Surrogate-model predictions

P63/mmc Mg(10-10) on P63/mmc Ti2GaC(10-10) | estimated r²SCAN+rVV10 | work of separation: 1.65 J/m²
hexagonal Ti2InN(0001) on a β-TeO3(01-12) substrate | estimated r²SCAN+rVV10 (remark: this method failed a lab check: work of separation) | work of separation: 10.61 J/m²
C2/m TiO(20-1) on P-3m1 NiTe2(0001) | estimated r²SCAN+rVV10 | work of separation: 1.61 J/m²
I41/amd YSi2(001) on I4/mmm BaO2(001) | estimated r²SCAN+rVV10 (remark: this method failed a lab check: work of separation) | work of separation: 5.28 J/m²
P-3m1 ThCu2P2(0001) on P4/nmm LaCuOS(001) | estimated r²SCAN+rVV10 | work of separation: 1.39 J/m²
tetragonal Ta5Ge3(110) on a tetragonal MoSi2(101) substrate | estimated r²SCAN+rVV10 | work of separation: 3.97 J/m²
Li(110)/HfO2(100) (polar orthorhombic hafnia structure) interface | estimated r²SCAN+rVV10 (remark: this method failed a lab check: a work of adhesion's change between two substrates) | work of separation: 1.56 J/m²
tetragonal CuAu(001) on a hexagonal NbN(10-12) substrate | estimated r²SCAN+rVV10 | work of separation: 3.82 J/m²
cubic CoSi(110) on an α-Al(100) substrate | estimated r²SCAN+rVV10 | work of separation: 2.4 J/m²
hexagonal Sr(10-10) on an orthorhombic RuGa2(001) substrate | estimated r²SCAN+rVV10 (remark: this method failed a lab check: work of separation) | work of separation: 2.01 J/m²
tetragonal BaTiO3(110) on an orthorhombic ZrGeTe4(010) substrate | estimated r²SCAN+rVV10 | work of separation: 0.41 J/m²
tetragonal CoPt(100) on a tetragonal CuGaS2(110) substrate | estimated r²SCAN+rVV10 (remark: this method failed a lab check: work of separation) | work of separation: 2.32 J/m²
hexagonal InN(11-20) on a half-Heusler TaRuSb(110) substrate | estimated r²SCAN+rVV10 | work of separation: 2.43 J/m²
hexagonal HfB2(0001) on a tetragonal TiH2(112) substrate | estimated r²SCAN+rVV10 | work of separation: 3.35 J/m²
CdSb-type ZnAs(100) on a spinel MgSc2S4(100) substrate | estimated r²SCAN+rVV10 | work of separation: 1.12 J/m²
I4/m Ti5Se4(100) on P-3m1 TiSe2(0001) | estimated r²SCAN+rVV10 | work of separation: 0.42 J/m²
pyrochlore La2Zr2O7(110) on a rhombohedral LaAlO3(10-14) substrate | estimated r²SCAN+rVV10 | work of separation: 1.15 J/m²
monoclinic In2Ge2O7(110) on a trigonal SrMg2N2(0001) substrate | estimated r²SCAN+rVV10 | work of separation: 1.7 J/m²
monoclinic TaS3(10-1) on an α-Ta(110) substrate | estimated r²SCAN+rVV10 | work of separation: 2.88 J/m²
tetragonal LiOH(001) on an ε-ZnO2H2(001) substrate | estimated r²SCAN+rVV10 | work of separation: 0.73 J/m²
fcc Pd(100) on an orthorhombic Si2CN4(100) substrate | estimated r²SCAN+rVV10 (remark: this method failed a lab check: work of separation) | work of separation: 1.65 J/m²
Fm-3m Pt(100) on Pm-3m TaIr3(110) | estimated r²SCAN+rVV10 | work of separation: 6.08 J/m²
I4/mmm In(001) on Fm-3m NdS(100) | estimated r²SCAN+rVV10 | work of separation: 0.87 J/m²
orthorhombic TiSi(001) on a tetragonal CuInS2(101) substrate | estimated r²SCAN+rVV10 (remark: this method failed a lab check: work of separation) | work of separation: 1.48 J/m²
Ag(001) on B-ended TaB2(0001) (aluminium diboride structure) | estimated r²SCAN+rVV10 (remark: this method has passed no lab check, and failed one on pairs that react) | work of separation: 2.23 J/m²
Os(0001)/ReO3(110) (rhenium trioxide type) interface | estimated r²SCAN+rVV10 (remark: this method has passed no lab check, and failed one on pairs that react) | work of separation: 1.11 J/m²
η′-Cu6Sn5(100) on a cubic InP(110) substrate | estimated r²SCAN+rVV10 (remark: this method failed a lab check: work of separation) | work of separation: 1.3 J/m²
tetragonal InGaP2(001) [zincblende (100)] on a monoclinic Gd3BiO3(100) substrate | estimated r²SCAN+rVV10 | work of separation: 1.05 J/m²
B2 PrMg(100) on a B27-TiB(210) substrate | estimated r²SCAN+rVV10 | work of separation: 2.46 J/m²
orthorhombic PtF4(110) on a tetragonal Ag2BaGeS4(100) substrate | estimated r²SCAN+rVV10 | work of separation: 1.11 J/m²
monoclinic TaS3(10-1) on a tetragonal CuGaSe2(101) substrate | estimated r²SCAN+rVV10 (remark: this method failed a lab check: work of separation) | work of separation: 0.34 J/m²
Li(110)/OsO2(110) (rutile type) interface | estimated r²SCAN+rVV10 (remark: this method has passed no lab check, and failed one on pairs that react) | work of separation: 2.75 J/m²